# Values estimated by a neural network for known or invented materials (not calculations)

With ML-DFT (r2SCAN), we obtain for potassium in platinum at 450 K a grain-boundary segregation free energy ΔG_seg of -1.35 eV. Calculations on monoclinic In6Ge2IrO8 in C2 with ML-DFT (r2SCAN) yield an E_f of -1.40 eV/atom.